## ZnHPO4 in C2
ML-hybrid DFT (HSE06) results
high-frequency dielectric constant ε_∞: 2.43

## crystalline Hf3ZrN4 on amorphous ZrO2
ML-DFT (r2SCAN) results
remark: a learned potential made the glass
unrelaxed W_sep: 2.94 J/m2

## C-doped Co at 800 K
ML-DFT (r2SCAN) results
free energy of grain boundary segregation: -0.65 eV

## Ca6Te5Se in C2/m, F incorporated on the Se sublattice (F_Se)
ML-hybrid DFT (HSE06) results
remark: further charges may be stable
(0/+) thermodynamic transition level above the valence band edge: 2.26 eV

## PdZr2Sc in Cmcm, (110) facet
an ML model of the study of adsorption in HSE06+D4 (starting from r²SCAN's structures) results
O adsorption energy (HSE06+D4): -3.44 eV

## SnMgP2 in P-4m2
ML-hybrid DFT (HSE06) results
high-frequency dielectric constant ε_∞: 7.97

## Sn2Ni4Y3Si2 in P1
ML-DFT (r2SCAN) results
estimated band gap: 0.00 eV

## ZrBaS3 in Pnma
ML-hybrid DFT (HSE06) results
high-frequency dielectric constant ε_∞: 7.45

## Li4BaAs2 in R-3m, Ba vacancy, in the growth that favours it most
ML-r²SCAN with HSE06 band edges results
remark: further charges may be stable
defect formation enthalpy with the Fermi energy at midgap: 1.35 eV

## MoCaMg2O6 in R3
ML-hybrid DFT (HSE06) results
estimated band gap: 4.04 eV

## Ba5CaNbV3O16 in P-3m1, Li on Ca's site, in the growth that favours it most
ML-r²SCAN with HSE06 band edges results
remark: further charges may be stable
defect formation enthalpy with the Fermi energy at midgap: 0.09 eV

## Al3BaLiN4 in P1
ML-DFT (r2SCAN) results
conduction-band effective mass: 0.81 m_e